Estimated by a model fitted to DFT

HfTe5(010) [Cmcm]/FePt(101) [P4/mmm] interface / ML-estimated r2SCAN+rVV10 / work of separation: 0.99 J/m²
Os(0001)/TaSi2(0001) interface / ML-estimated r2SCAN+rVV10 (remark: this method has passed no lab check, and failed one on pairs that react) / work of separation: 4.79 J/m²